Task: estimate the ML-r2SCAN result for ScInO3 [R3c] (at 300 K).
Answer: lattice contribution to thermal conductivity in the isotopically pure limit 12.9 W m-1 K-1

Task: estimate the ML-r2SCAN result for the (111) surface of Sc2In3Sb3 [Pmmm].
Answer: workfunction 4.05 eV

Task: estimate the ML-PBE0 result for triclinic Ba₃Ge₆O₇(CN₂)₂N₄ [#1].
Answer: estimated band gap 5.21 eV

Task: estimate the ML-r2SCAN+rVV10 result for the (001) surface of TcIn [P4/nmm].
Answer: γ_surf 0.74 J/m^2

Task: estimate the ML-r2SCAN result for Ti alloyed with Li (T = 500 K).
Answer: Gibbs free energy of grain boundary segregation -0.16 eV

Q: What does ML-HSE06 give for triclinic Ra₅Zr₂GeBr₁₁ [#2]?
A: The estimated band gap is 0.80 eV.

Task: estimate the ML-r2SCAN+rVV10 result for trigonal Cs₂Bi₄O₇ [#162].
Answer: bulk modulus 28.6 GPa

Task: estimate the ML model of a learned potential result for a-Sr₀.₅Ta₀.₂₆Si₀.₂₄O₁.₆₃.
Answer: density 5.03 g/cm3